# Output of a DFT surrogate for materials that may not exist (not first-principles results)

Ag$_3$Cu$_8$Y [R3m] by ML-DFT (r2SCAN) -> formation energy from the elements -0.05 eV/atom
junction between β-Al$_{0.5}$In$_{0.5}$GaO$_3$ and β-Al$_{1.5}$Ga$_{0.5}$O$_3$, (010) orientation, at the in-plane lattice constant of β-Al$_{0.5}$Ga$_{1.5}$O$_3$ by an ML model of a dielectric-dependent hybrid + spin-orbit coupling (remark: this method failed a lab check) -> E$_c$(β-Al$_{1.5}$Ga$_{0.5}$O$_3$) - E$_c$(β-Al$_{0.5}$In$_{0.5}$GaO$_3$) 1.69 eV
C$_2$H$_6$O$_6$Se$_2$Zn [Cc] by ML-r2SCAN+rVV10 -> m$_e$* 3.6 m_0
elemental rhodium (Rh) [Fm$\bar{3}$m], Zn at infinite dilution by ML-DFT (r2SCAN) -> E$_{sol}$ relative to the pure solute element -0.59 eV
VNi$_2$–AlAs(001) interface by ML-DFT (r2SCAN) -> interfacial energy σ 1.07 J/m²
CsB$_4$O$_6$F [C2], Cs diffusion via vacancies, ion charge: 1, path: the easiest by ML-r2SCAN on a learned potential's paths -> diffusion energy barrier 0.86 eV
Li$_3$NaGeO$_4$ [I4$_1$/a] by ML-DFT (r2SCAN) (remark: without LO-TO splitting) -> highest-frequency Γ mode without LO–TO splitting 796 cm^-1
amorphous SiO$_2$/HfO$_2$ with a mixed-oxide dipole layer (50% Al, 50% In) by ML-DFT (r2SCAN) (remark: a learned potential made the glass; this method failed a lab check; the HfO2 is largely crystalline) -> threshold voltage shift -0.015 V